Surrogate-model predictions

{"compound": "tetragonal Mo2B(101) with a trigonal Ni2In3(0001) overlayer", "method": "surrogate r2SCAN+rVV10", "work of interfacial separation [J/m^2]": 3}
{"compound": "orthorhombic V3B4(001) with a cubic LuMg(110) overlayer", "method": "surrogate r2SCAN+rVV10", "work of interfacial separation [J/m^2]": 3.48}
{"compound": "Nb(110)/rhenium trioxide-type ReO3(110) stack", "method": "surrogate r2SCAN+rVV10", "remark": "this method has passed no lab check, and failed one on pairs that react", "work of separation (WoS) [J/m^2]": 3.38}
{"compound": "trigonal Tm2O2S(01-11) with a hexagonal CdSe(11-20) overlayer", "method": "surrogate r2SCAN+rVV10", "work of interfacial separation [J/m^2]": 0.44}
{"compound": "cubic FeNi3(111) with a cubic La(111) overlayer", "method": "surrogate r2SCAN+rVV10", "work of interfacial separation [J/m^2]": 3.53}
{"compound": "R-3m PtTe(0001) on Pm-3m TiRu(100)", "method": "surrogate r2SCAN+rVV10", "work of interfacial separation [J/m^2]": 2.37}
{"compound": "hexagonal Sm(0001) with a body-centered cubic Mo(100) overlayer", "method": "surrogate r2SCAN+rVV10", "work of interfacial separation [J/m^2]": 3.57}
{"compound": "Fm-3m Rh2P(100) on Pm-3m YAg(110)", "method": "surrogate r2SCAN+rVV10", "work of interfacial separation [J/m^2]": 4.06}
{"compound": "Cmcm LaRh(001) on Fm-3m Cu(110)", "method": "surrogate r2SCAN+rVV10", "work of interfacial separation [J/m^2]": 2.71}
{"compound": "cubic SnF3(100) with a fluorite-type DyH2(111) overlayer", "method": "surrogate r2SCAN+rVV10", "remark": "this method failed a lab check: work of separation", "work of interfacial separation [J/m^2]": 2.28}
{"compound": "P63/mmc Zr2InN(10-10) on P6422 TaSi2(10-10)", "method": "surrogate r2SCAN+rVV10", "work of interfacial separation [J/m^2]": 2.77}
{"compound": "Pnma Sr2Sn(001) on P-4m2 Si3Ge(210) [diamond structure (310)]", "method": "surrogate r2SCAN+rVV10", "work of interfacial separation [J/m^2]": 1.77}
{"compound": "CuAu-type NbIr(101) with a hexagonal WC(10-11) overlayer", "method": "surrogate r2SCAN+rVV10", "work of interfacial separation [J/m^2]": 4.48}
{"compound": "Fm-3m ScSe(100) on Fm-3m TaN(100)", "method": "surrogate r2SCAN+rVV10", "work of interfacial separation [J/m^2]": 1.31}
{"compound": "cubic BaSe(100) with a tetragonal NbP(001) overlayer", "method": "surrogate r2SCAN+rVV10", "remark": "this method failed a lab check: work of separation", "work of interfacial separation [J/m^2]": 1.4}
{"compound": "P-6m2 MoP(10-11) on P4/mmm PdHg(101)", "method": "surrogate r2SCAN+rVV10", "work of interfacial separation [J/m^2]": 2.46}
{"compound": "tetragonal PdHg(110) with a hexagonal WC(11-20) overlayer", "method": "surrogate r2SCAN+rVV10", "work of interfacial separation [J/m^2]": 2.64}
{"compound": "Fe2P-type Pd2Si(10-10) with an orthorhombic YGe(001) overlayer", "method": "surrogate r2SCAN+rVV10", "work of interfacial separation [J/m^2]": 2.24}
{"compound": "face-centered cubic Pt(111) with a tetragonal Co2B(211) overlayer", "method": "surrogate r2SCAN+rVV10", "work of interfacial separation [J/m^2]": 4.78}
{"compound": "rhombohedral NaInS2(10-11) with a tetragonal Nb5Si3(100) overlayer", "method": "surrogate r2SCAN+rVV10", "remark": "this method failed a lab check: work of separation", "work of interfacial separation [J/m^2]": 2.03}
{"compound": "hexagonal V2AlC(0001) with a hexagonal SrPd5(10-10) overlayer", "method": "surrogate r2SCAN+rVV10", "work of interfacial separation [J/m^2]": 4.56}
{"compound": "orthorhombic CuTe(001) with a CsCl-type ErMg(110) overlayer", "method": "surrogate r2SCAN+rVV10", "work of interfacial separation [J/m^2]": 1.79}
{"compound": "tetragonal KInTe2(100) with an orthorhombic Ag5SbS4(110) overlayer", "method": "surrogate r2SCAN+rVV10", "work of interfacial separation [J/m^2]": 0.75}
{"compound": "cubic ScNiSb(110) with a cubic BaSnO3(110) overlayer", "method": "surrogate r2SCAN+rVV10", "work of interfacial separation [J/m^2]": 2.56}